These calculated values have been blurred a little, so none is exact

Q: What does approximate HSE06 give for S on O's site next to interstitial N in monoclinic HfO2 (space group P21/c) (remark: S_O–N_i(+6) may not be converged; S_O–N_i(+5) can rearrange into a lower defect; S_O–N_i(+5) may not be converged; S_O–N_i can rearrange into a lower defect; a level of S_O–N_i may be missing)?
A: The position of the +6/+5 level above the VBM is 0.69 eV.

Q: What does approximate HSE06 give for the Ga_Si-Si_i complex in diamond cubic Si (space group Fd-3m) (remark: Ga_Si–Si_i(+1) has rearranged away from the named sites)?
A: The binding energy (positive if they attract) (between neutral defects) is 2.35 eV.

Task: estimate the approximate HSE06 result for a complex of zinc at an indium site and a vacancy on the indium site in c-In2O3 (remark: the host may rearrange around Zn_In–v_In(0); the host may rearrange around v_In(+1)).
Answer: binding energy (positive if they attract) (Zn_In(-1) + v_In(+1) → Zn_In–v_In(0)) 1.69 eV

Q: What does approximate HSE06 give for a nearest-neighbor pair of a V_Si vacancy and Mg substituting for Si in 4H-SiC (space group P63mc) (remark: Mg_Si–v_Si(0) can rearrange into a lower defect; Mg_Si–v_Si(-1) can rearrange into a lower defect; the host may rearrange around Mg_Si–v_Si(-1); Mg_Si–v_Si can rearrange into a lower defect)?
A: The position of the 0/-1 level above the VBM is 1.76 eV.